Machine-learning estimates for materials that may not exist:

* Ho4Se5S in C2/m: ML-r²SCAN+rVV10 Poisson's ratio 0.263
* Ti4NbIn3 in P4/mmm: ML-r²SCAN Poisson's ratio 0.304
* InRuRhPt in Pmmm: ML-r²SCAN Poisson's ratio 0.314
* B6H16Ag2I4N2 in P21/c: ML-r²SCAN+rVV10 Poisson's ratio 0.329
* Bi2Te3 in C2/m: ML-r²SCAN+rVV10 Poisson's ratio 0.267
* Ba8SGe2 in C2/m: ML-r²SCAN Poisson's ratio 0.260
* Ba2Au3Sn in Pmm2: ML-r²SCAN Poisson's ratio 0.329
* SrBaCoF6 in P-31c: ML-r²SCAN+U Poisson's ratio 0.356